Machine-learning estimates, not calculations

{"compound": "HgCdTe2 (001) [zincblende (100)]/MgSe2 (100) interface", "method": "surrogate r²SCAN+rVV10", "separation work [J/m^2]": 0.47}
{"compound": "Ir2Si (010)/Ho2O3 (110) interface", "method": "surrogate r²SCAN+rVV10", "remark": "this method failed a lab check: work of separation", "separation work [J/m^2]": 1.68}
{"compound": "YMg (100)/NaInS2 (10-11) interface", "method": "surrogate r²SCAN+rVV10", "remark": "this method failed a lab check: work of separation", "separation work [J/m^2]": 2.71}
{"compound": "hexagonal C (0001)/Nb6C5 (11-1) interface", "method": "surrogate r²SCAN+rVV10", "separation work [J/m^2]": 1.22}